Properties predicted by machine learning for materials that may not exist

formula & symmetry & system & theory & remark & result \\
\hline
Na3PuU2Te6 & Cmce & - & ML-r2SCAN+rVV10 & - & predicted band gap 0.12 eV \\
Zr4FeRh3 & P4/mmm & (312) surface & ML-DFT-r2SCAN & - & E$_{vac}$ − E$_F$ 3.64 eV \\
AgPd$_2$O$_{10}$Se$_2$(1 0 $\bar{1}$) surface & C2/m, No. 12 & - & ML-DFT-r2SCAN & - & E$_{vac}$ − E$_F$ 6.78 eV \\
lanthanum aluminum silicide (La$_2$AlSi$_2$) & P4/mbm, No. 127 & - & ML-DFT-r2SCAN & - & formation enthalpy -0.70 eV/atom \\
LN & R$\bar{3}$c, No. 167 & - & ML-r2SCAN+rVV10, averaged at 300 K & - & avg. m$_h$* 2.40 m₀ \\
Ca$_2$Zn$_3$Co$_5$ intermetallic & Ibam, No. 72 & (1 3 0) surface plane & ML-DFT-r2SCAN & - & E$_{vac}$ − E$_F$ 3.50 eV \\
C5H4CaN2O5 & P-1 & - & ML-r2SCAN+rVV10 & - & predicted band gap 3.59 eV \\
ML PtTe$_2$ on a Zr(0001) electrode & - & - & ML-r2SCAN+rVV10 with HSE06 band edges & this method failed a lab check & Schottky barrier to the conduction band 1.00 eV \\